ML-r²SCAN shifted to the HSE06 gap gives K3NaPu4Ag4S3O9 (No. 2) an efficiency of an ideal solar cell 0.5 μm thick by direct absorption of 24.0 %.

ML-r²SCAN+rVV10 shifted to the HSE06 gap gives C10H12AuW3O6 (No. 2) an onset of direct absorption at 1 per μm of 2.44 eV.

ML-r2SCAN meta-GGA gives Ba3WN4 (No. 31) a hole polaron mass of 3.64 m_e.

ML-r²SCAN+rVV10 gives the cubic CoSi2 (110)/orthorhombic Na3AgO2 (001) interface a shortest distance across of 2.26 Å.

ML-r2SCAN meta-GGA gives Ba3Ag (Pnma) a mean sound speed of 1.25 km/s.

ML-r²SCAN+rVV10 gives AgHgGaSe3 (No. 20) a vibrational free energy (200 K) of -16.4 meV/atom.

ML-r²SCAN+rVV10 predicts that the trigonal TiSe2 (0001)/tetragonal WSi2 (101) interface has a contact potential of 0.36 eV.

ML-r²SCAN with HSE06 band edges gives N on O's site in Ge2Se3SO12 (Cc) (in the growth that favours it most) (remark: further charges may be stable) a formation energy with Fermi level at valence band top (charge +2) of 2.01 eV.